Estimated by a model fitted to DFT

Within ML-HSE06, a Na interstitial beside an Au_Si substitution in 4H-SiC is found to have a pair binding energy for a Fermi level at mid-gap of 1.26 eV.
S substituting for O adjacent to Al on the Zn sublattice in crystalline InGaZnO4, with Ga and Zn ordered in rows was studied in ML-HSE06, where its Fermi-level-dependent binding energy at mid-gap equals -0.15 eV.
A complex of O at a C site and interstitial Co in cubic diamond (C) was studied in estimated HSE06, where its binding energy at E_F = the conduction band's bottom equals 4.36 eV.
The V_P-F_i pair in zinc-blende InP (F-43m) was studied in ML-estimated HSE06, where its binding energy (Fermi level at the valence band's top) equals 1 eV.